crystal; symmetry; functional; bulk elastic modulus [GPa]
Be4AsSbI2; Cm; ML-r2SCAN+rVV10; 45.8